Predictions of a model fitted to DFT for known or invented materials (not calculations):

Ag₃PoS₃Br in R3m by ML-r2SCAN+rVV10 shifted to the HSE06 gap => refractive index at 589 nm (across c) 3.09
GaZn₈Ta₃ in R3m by ML-DFT-r2SCAN => states at Fermi level with spin-orbit coupling 0.368 per eV per atom
Ga₂HgS₂ in C2/m, 300 K by ML-r2SCAN+rVV10 => heat capacity weighted anharmonic linewidth percent of frequency 2.85
K₂BSO₄F₃ in P1̄ by ML-DFT-r2SCAN => strongest infrared line's intensity 940 km/mol
FeCu₇La₆Ca₂O₂₀ in Pm by ML-r2SCAN+U => magnetic moment 0.002 μB per atom
Ca4Y2Cu4Ge5 in P21/c by ML-DFT-r2SCAN => density 5.02 g/cm³
HgGeF₆ in C2/c by ML-DFT-r2SCAN => electron mass (along c) 0.50 m_e
TiN(001) deposited on Nb₂O₅(110) by ML-r2SCAN+rVV10 => spacing 1.98 Å
CaBa₂Se₃ in Immm by ML-r2SCAN+rVV10 => mean phonon frequency 112 cm-1
Mg4CuZn4AlSi10P20 in I-4 by ML-DFT-r2SCAN => Young's modulus 125 GPa
Al₂Ti₁₃ in C2/m by ML-DFT-PBEsol => volume 16.4 Å³ per atom
Hf₂MnMgO₆ in R3 by ML-r2SCAN+U => density 7.58 g/cm³
InCo₆Nb in P6̄m2 by ML-DFT-r2SCAN => wavelength (dip in reflectance) 530 nm
Ga₂SrBaSe₅ in P2₁/c by ML-DFT-r2SCAN => vibrational free energy (50 K) 23.6 meV/atom
CaMnGaF7 in C2/c by ML-r2SCAN+U => Curie Weiss temperature -13 K
Sr2CoZn2 in Cm by ML-DFT-r2SCAN => bulk over shear modulus 2.07